Estimates, from a fitted model

# ML-estimated band gap energy [eV]; ML-estimated Debye characteristic temperature [kelvins]; ML-estimated mean atomic volume [Å³]
Al0.95In0.05Sb0.44P0.56: 1.70 364 24.1
Ag2CI7Pt: 1.59 98.6 34.2
Mn1.5Fe0.5As2O7: 3.11 416 12.78
zinc beryllium telluride (Zn0.95Be0.05Te): 2.40 229 27.7
ZnGa2SnSb0.2As3.8: 0.90 305 24.1
Ba2LaVO6: 3.30 302 16.92
Ba0.4Sr0.6Li2GeS4: 3.55 310 21.4
Rb2MgGe3Se8: 2.15 173 29.5
SbBS4: 2.38 215 22.6
Cs3LaBr2.4F3.6: 6.42 155 31.0
CaTaF6.65Cl0.35: 6.23 272 15.53
zinc nickel selenide (Zn0.99Ni0.01Se): 2.68 275 22.7
rubidium tantalum sulfide (Rb3TaS4): 3.35 152 32.4
O2Si0.8Ti0.2: 4.88 568 13.44
silver indium zinc selenide (Ag0.7InZn0.3Se2): 1.32 184 26.6
cesium beryllium bromide (Cs2BeBr4): 6.30 120 36.4
Tl4Cr8Si5S24: 1.42 276 20.8
Co2.88Fe0.12As2O8: 3.24 421 11.87
mercury cadmium telluride (Hg0.9Cd0.1Te): 0.15 138 33.5
barium zinc gallium sulfide (Ba4Zn5Ga6S18): 3.52 274 23.5
aluminum indium arsenide (Al0.2In0.8As): 0.84 261 26.6
ytterbium aluminum nitride (Yb0.34Al0.66N): 3.03 592 11.43
Sr2Ni0.97Mg0.03WO6: 3.19 421 12.20
CrS0.96Se0.04Br: 1.44 244 22.1